Estimates from a network trained on simulations for materials that may not exist (not first-principles results).

[ML-r²SCAN+U] As2 Mn1 Na1 O7 (space group #5): ν = 0.300
[ML-DFT (r2SCAN)] Hf1 W3 (space group #123): opaque-surface solar absorptance α_sol = 37.6 %